Surrogate-model predictions for known or invented materials (not calculations)

ML-r2SCAN gives Ga3Cu2NiZr2Hf in Amm2, orthorhombic a smallest eigenvalue of the unscreened plasma frequency tensor of 1.83 eV.